Surrogate-model predictions

Compound & Method & Remark & Work of separation W_sep [J/m^2] \\
\hline
tetragonal MnIr(101)/bcc Ta(110) & surrogate r²SCAN+rVV10 & - & 4.84 \\
Re(0001) on Ti-ended CaTiO3(010) (orthorhombic perovskite structure) & surrogate r²SCAN+rVV10 & this method failed a lab check: a work of adhesion's change between two substrates & 1.68 \\
FeB-type ZrGe(110)/tetragonal FePt(100) & surrogate r²SCAN+rVV10 & - & 3.3 \\
hexagonal LaZn5(10-10)/PbFCl-type CaHBr(001) & surrogate r²SCAN+rVV10 & this method failed a lab check: work of separation & 0.37 \\
P-6m2 TaN(11-20) on R-3c InF3(01-12) & surrogate r²SCAN+rVV10 & this method failed a lab check: work of separation & 2.75 \\
cubic LaMg2(100)/hexagonal PdTe(10-11) & surrogate r²SCAN+rVV10 & - & 2.62 \\
rhombohedral Bi2Te2S(0001)/tetragonal SnO2(101) & surrogate r²SCAN+rVV10 & - & 0.38 \\
C15 YPt2(110)/hexagonal Ti5Si3(10-11) & surrogate r²SCAN+rVV10 & - & 4.04 \\
Pt3Sn(111) on CaCO3(10−14) (calcite structure) & surrogate r²SCAN+rVV10 & this method failed a lab check: a work of adhesion's change between two substrates & 0.66 \\
cubic ScPt(110)/cubic ZrN(100) & surrogate r²SCAN+rVV10 & - & 2.48 \\
CsCl-type PrHg(111)/cubic HfW2(111) & surrogate r²SCAN+rVV10 & - & 3.68 \\
P63/mmc Tm(0001) on P6422 TaSi2(10-10) & surrogate r²SCAN+rVV10 & - & 3.63 \\